Estimated by a model fitted to DFT

ML-predicted r²SCAN+rVV10 run on TlInS2(0001) [P63/mmc]/CdGeAs2(101) [I-42d] finished: work of separation = 0.4 J/m²